Estimated by a model fitted to DFT

ML-r2SCAN+rVV10 predicts that a Cu3Au(111)/ZrO2(001) (baddeleyite structure) stack (remark: this method failed a lab check: a work of adhesion's change between two substrates) has a W_sep of 0.9 J/m².

ML-r2SCAN+rVV10 predicts that Fm-3m PtIn2(110) on Fm-3m InTe(100) has a W_sep of 1 J/m².